Approximate values from a learned model for materials that may not exist (not first-principles results)

| Crystal | Space group | Theory | Result |
|---|---|---|---|
| Pt5CuIn4 | Pmm2 | ML-r2SCAN meta-GGA | elastic stiffness constant C12 128 GPa |
| MgTiS3 | I4mm | ML-r2SCAN meta-GGA | lower limit of lattice thermal conductivity 0.83 W/mK |
| RbNa3Al4Se6 | C2/m | ML-r2SCAN+rVV10 | DOS effective mass m*_DOS (holes) 1.68 m_0 |
| MnIn2F6 | Pnma | ML-HSE06 hybrid DFT | predicted Eg^dir 3.63 eV |
| Bi2NiMg8 | C2/m | ML-r2SCAN meta-GGA | interband contribution to ε2 at 0.75 eV 38.1 |
| Co4InNbEr2B4 | P-4m2 | ML-r2SCAN meta-GGA | electrical resistivity times electron MFP 20.6 ×10⁻¹⁶ Ω m² |
| Bi2B3Br3 | I4/mcm | ML-r2SCAN+rVV10 shifted to the HSE06 gap | predicted absorption onset energy minus bandgap 0.280 eV |
| Pr2TmYO6 | R3 | ML-r2SCAN meta-GGA | total IR intensity 9179 km/mol |